InAs0.4375P0.5625/Cd0.6875Mg0.3125S0.75Te0.25 on InP(001) was studied in ML-HSE06+SOC (remark: this method failed a lab check), where its conduction band offset E_c(Cd0.6875Mg0.3125S0.75Te0.25) − E_c(InAs0.4375P0.5625) equals 0.31 eV.
VGa2HO6 (C2/m) was studied in ML-r²SCAN, where its lattice contribution to the thermal conductivity at 300 K (directional average, single isotope per element, r2SCAN + BTE) equals 6.0 W/(m·K).
Within ML-r²SCAN+rVV10, ordered Ge0.5Si0.5Te2 (I-4) is found to have a formation energy per atom of -0.05 eV per atom.
a Mg2N3(100) slab (C2/m) (from the bulk band edges) was studied in ML-HSE, where its ionization potential (IP) equals 4.18 eV.
Within ML-r²SCAN, the (210) surface of SrAl4Sb2O12 (I4/m) (from the bulk band edges) is found to have an ionization potential (IP) of 7.36 eV.
CaFe2C2 (P3m1) was studied in ML-r²SCAN, where its plasma frequency ω_p equals 2.03 eV.
a-As0.35Sb0.28Se0.25Si0.12 was studied in ML-r²SCAN+rVV10 (remark: a learned potential made the glass), where its formation energy per atom equals -0.03 eV per atom.
BaPt2O5 (Fmmm) was studied in ML-r²SCAN, where its formation energy per atom equals -1.28 eV per atom.
Within ML-r²SCAN, crystalline Ti3HfN4 on an a-Al2O3 substrate (remark: a learned potential made the glass) is found to have an ideal work of separation with unrelaxed surfaces of 1.37 J m⁻².
Within ML-r²SCAN, TaV2W3Mo6 (Cmmm) is found to have a plasma frequency ω_p of 6.75 eV.
KNbO3/Ba0.5Sr0.5TiO3 on LaAl0.25Sc0.75O3(001) was studied in an ML model of a dielectric-dependent hybrid+SOC (remark: this method failed a lab check), where its conduction band offset E_c(Ba0.5Sr0.5TiO3) − E_c(KNbO3) equals 0.52 eV.
Within ML-r²SCAN+rVV10 with HSE06 band edges, Pm-3m SrTiO3(100) on Cmce LaOS(201) is found to have a valence band offset E_v(SrTiO3) − E_v(LaOS) of -2.30 eV.
Within ML-r²SCAN with HSE06's shift, a-Ti0.33Te0.32Pb0.19Zr0.16O1.81 (remark: a learned potential made the glass; this method failed a lab check) is found to have a predicted Tauc gap of 3.69 eV.
Within ML-r²SCAN+rVV10 with HSE06 band edges, P4/mmm NbIr(110) on P21 HfZrO4(102) [ferroelectric hafnia (210)] (remark: this method failed a lab check) is found to have a Φ_Bn of 1.57 eV.
Ba2Zn5Al3 (P-4m2) was studied in ML-r²SCAN, where its bulk modulus K equals 49.4 GPa.
Within ML-r²SCAN+rVV10, amorphous TaLaAlOx (Ta:La:Al = 71:17:12) (remark: a learned potential made the glass) is found to have a formation energy per atom of -3.19 eV per atom.
a RbTbS2(10-110) slab (R-3m) (from the bulk band edges) was studied in ML-HSE (remark: 4f levels left out), where its ionization potential (IP) equals 5.12 eV.
RbYZn2GeSe6 (P21/c) was studied in ML-r²SCAN+rVV10, where its bulk modulus K equals 29.1 GPa.
Within ML-HSE06+SOC, In0.375Al0.625As0.8125P0.1875/ZnS on InP(110) (remark: this method failed a lab check) is found to have a valence band offset E_v(In0.375Al0.625As0.8125P0.1875) − E_v(ZnS) of 0.79 eV.
Within an ML model of a dielectric-dependent hybrid+SOC, BiInO3/BaSnO3 on PbSn0.5Ti0.5O3(001) (remark: this method failed a lab check) is found to have a conduction band offset E_c(BaSnO3) − E_c(BiInO3) of -1.47 eV.
Within an ML model of a dielectric-dependent hybrid+SOC, a CaHfO3/YIn0.75Sc0.25O3 heterostructure, strained to La0.5Y0.5Sc0.5Lu0.5O3 (001) (remark: this method failed a lab check) is found to have a valence band offset E_v(CaHfO3) − E_v(YSc0.25In0.75O3) of -0.53 eV.
a film of Ti2Ga on Si(111) was studied in ML-r²SCAN, where its interfacial energy equals 0.24 J m⁻².
Within ML-r²SCAN+rVV10, C15H14N2Na4 (C2/c) is found to have an electron band mass of 3.7 m0.
Within ML-r²SCAN, Ga6SnWTe8 (F-43m) (at 300 K) is found to have a phonon thermal conductivity of the isotopically pure crystal of 3.6 W/(m·K).